To the reader: each result here is what a machine-learned model estimates the named functional would give, not a calculation or measurement. Some random noise has been added.

The short answer is that the ML-estimated HSE06 binding energy (drop in energy from two distant neutral defects to one neutral pair) for AlN with one Ru atom in place of a host Al atom sitting right next to one Mn atom in place of a host Al atom is 1.21 eV.
ML-estimated HSE06 | the first-neighbour pair formed by Br on the C sublattice and an extra O atom between lattice sites in 4H-SiC | neutral-pair binding energy | 2.0 eV
Property: interface segregation energy (lowest-energy interface site minus semiconductor bulk site); system: substitutional Sn at the junction of Mo3Ge (A15) and Ge(110) (remark: an idealized interface); ML-estimated r2SCAN value: about -0.02 eV.
According to ML-estimated r2SCAN, the interfacial segregation energy for one vanadium atom in an interstitial position where Pt2Ge meets Si(001) (remark: an idealized interface) equals -2.3 eV.
Result for Rh(001) on zircon-type ScPO4(100) with Cl at a coverage of 0.56 ML between them (remark: not checked against measurements), ML-estimated r2SCAN level, interfacial work of separation (both surfaces relaxed, impurity retained by the one that binds it more strongly): about 0.1 J/m2.
The dopant segregation energy (positive if the dopant prefers the semiconductor interior to every interface site) that ML-estimated r2SCAN assigns to the vanadium interstitial at the buried interface of Ru-covered Si(110) (remark: an idealized interface) is about -1.8 eV.
The value we adopt for the ML-estimated HSE06 binding energy (neutral pair relative to its separate neutral parts, positive if bound) of substitutional Mg on the Si site directly beside a single Mn atom replacing Si in SiGe (F-43m) is 0.5 eV.
At the ML-estimated HSE06 level, the pairing energy (isolated neutral defects minus neutral pair, positive if bound) for a defect pair in SiGe, ordered as zinc blende (the real alloy is random) with one Se atom in place of a host Si atom next to substitutional Au on the Ge site is 1.65 eV.
When an overlayer of Sb(0001) on YB6(111) (calcium hexaboride structure) with N at an areal density of 5.2 nm^-2 at the buried interface (remark: not checked against measurements) is treated with ML-estimated r2SCAN, the relaxed work of separation (impurity left on the energetically preferred surface) is 0.0 J/m².
Result for a vacancy whose nearest neighbours include two B and two Mg in germanium, ML-estimated HSE06 level, total neutral-cluster binding energy: 2.1 eV.
Going by ML-estimated HSE06, the pair binding strength (energy by which the neutral pair lies below its separate neutral constituents) for an interstitial Hf atom and N on the Si sublattice side by side in SiGe, ordered as zinc blende (the real alloy is random) should be 2.14 eV.
Using ML-estimated HSE06, we find that the pair dissociation energy (energy needed to split the neutral pair into isolated neutral defects) for a single Ni interstitial and the Au interstitial on neighbouring sites in Si (Fd-3m) is 0.77 eV.
For a system consisting of an interstitial H atom paired with a single Re atom replacing Cu at nearest-neighbour distance in cuprite Cu2O, the ML-estimated HSE06 binding energy (drop in energy from two distant neutral defects to one neutral pair) is 1.71 eV.
System: the Au(111)/VC(001) (rock salt structure) stack with C at 8.2 atoms per nm² between the layers (remark: this method has passed no lab check, and failed one on pairs that react); functional: ML-estimated r2SCAN+rVV10; work of separation (relaxed, with the impurity staying on whichever surface gives the lower energy): about 1.02 J/m².
Using ML-estimated r2SCAN, we find that the segregation energy (minimum dopant energy over interface sites minus its energy within the semiconductor) for the Fe interstitial at the boundary between Ge(001) and a film of RuB2 (remark: an idealized interface) is -2.00 eV.
